Os₃Ba/a-ZrO₂ interface | ML-r²SCAN (remark: a learned potential made the glass; this method failed a lab check) | effective metal work function 3.6 eV
Mo₃Lu/a-HfSiO₄ interface | ML-r²SCAN (remark: a learned potential made the glass; this method failed a lab check) | effective metal work function 3.8 eV
RuPt/a-ZrO₂ interface | ML-r²SCAN (remark: a learned potential made the glass; this method failed a lab check) | effective metal work function 4.8 eV
crystalline W3TcC4 on amorphous ZrO2 with 4.5 O/nm² between them | ML-r²SCAN (remark: a learned potential made the glass; this method failed a lab check) | effective metal work function 4.8 eV
Ru₃Co/a-HfO₂ interface | ML-r²SCAN (remark: a learned potential made the glass; this method failed a lab check) | effective metal work function 4.4 eV
largely disordered NZr/a-Al₂O₃ interface | ML-r²SCAN (remark: a learned potential made the glass; this method failed a lab check) | effective metal work function 3.2 eV
La₃W/a-HfO₂ interface | ML-r²SCAN (remark: a learned potential made the glass; this method failed a lab check) | effective metal work function 3.3 eV
crystalline NiW/a-Al₂O₃ interface | ML-r²SCAN (remark: a learned potential made the glass; this method failed a lab check) | effective metal work function 4.4 eV
NiPd/a-HfO₂ interface, interfacial oxygen 2 nm⁻² | ML-r²SCAN (remark: a learned potential made the glass; this method failed a lab check) | effective metal work function 5.1 eV
Zn₃Sb/a-HfO₂ interface, interfacial oxygen 2 nm⁻² | ML-r²SCAN (remark: a learned potential made the glass; this method failed a lab check) | effective metal work function 4.3 eV
IrZn/a-ZrO₂ interface | ML-r²SCAN (remark: a learned potential made the glass; this method failed a lab check) | effective metal work function 4.1 eV
Au₃Pt/a-ZrO₂ interface | ML-r²SCAN (remark: a learned potential made the glass; this method failed a lab check) | effective metal work function 5.0 eV
YZn/a-Al₂O₃ interface | ML-r²SCAN (remark: a learned potential made the glass; this method failed a lab check) | effective metal work function 3.4 eV
Ag₃Sr/a-ZrO₂ interface | ML-r²SCAN (remark: a learned potential made the glass; this method failed a lab check) | effective metal work function 3.6 eV
BaPd/a-Al₂O₃ interface, interfacial oxygen 2 nm⁻² | ML-r²SCAN (remark: a learned potential made the glass; this method failed a lab check) | effective metal work function 3.4 eV
crystalline Ba₃OsC₄/a-HfO₂ interface | ML-r²SCAN (remark: a learned potential made the glass; this method failed a lab check) | effective metal work function 3.4 eV
CoPb/a-Al₂O₃ interface, interfacial oxygen 4.5 nm⁻² | ML-r²SCAN (remark: a learned potential made the glass; this method failed a lab check) | effective metal work function 4.7 eV
crystalline Zr/a-HfSiO₄ interface, interfacial oxygen 4.5 nm⁻² | ML-r²SCAN (remark: a learned potential made the glass; this method failed a lab check) | effective metal work function 3.9 eV
Mn₃Ti/a-ZrO₂ interface | ML-r²SCAN (remark: a learned potential made the glass; this method failed a lab check) | effective metal work function 4.0 eV
crystalline Ta₃WN₄/a-HfO₂ interface | ML-r²SCAN (remark: a learned potential made the glass; this method failed a lab check) | effective metal work function 4.7 eV
Ti₃Cu/a-Al₂O₃ interface | ML-r²SCAN (remark: a learned potential made the glass; this method failed a lab check) | effective metal work function 3.8 eV
Co₃Y/a-HfO₂ interface | ML-r²SCAN (remark: a learned potential made the glass; this method failed a lab check) | effective metal work function 3.5 eV
TiV/a-Al₂O₃ interface | ML-r²SCAN (remark: a learned potential made the glass; this method failed a lab check) | effective metal work function 3.7 eV
CaGa/a-HfSiO₄ interface | ML-r²SCAN (remark: a learned potential made the glass; this method failed a lab check) | effective metal work function 3.7 eV
Zr3Ba on amorphous HfO2 | ML-r²SCAN (remark: a learned potential made the glass; this method failed a lab check) | effective metal work function 3.2 eV
W₃Cd/a-Al₂O₃ interface | ML-r²SCAN (remark: a learned potential made the glass; this method failed a lab check) | effective metal work function 4.0 eV
crystalline MoZrN₂/a-Al₂O₃ interface, interfacial oxygen 2 nm⁻² | ML-r²SCAN (remark: a learned potential made the glass; this method failed a lab check) | effective metal work function 4.4 eV
LaTi/a-HfO₂ interface | ML-r²SCAN (remark: a learned potential made the glass; this method failed a lab check) | effective metal work function 3.3 eV
crystalline RhW/a-ZrO₂ interface | ML-r²SCAN (remark: a learned potential made the glass; this method failed a lab check) | effective metal work function 4.2 eV
HfLa/a-SiO₂ interface | ML-r²SCAN (remark: a learned potential made the glass; this method failed a lab check) | effective metal work function 3.1 eV
crystalline Cu/a-ZrO₂ interface | ML-r²SCAN (remark: a learned potential made the glass; this method failed a lab check) | effective metal work function 4.2 eV
Ta₃Pt/a-ZrO₂ interface | ML-r²SCAN (remark: a learned potential made the glass; this method failed a lab check) | effective metal work function 4.0 eV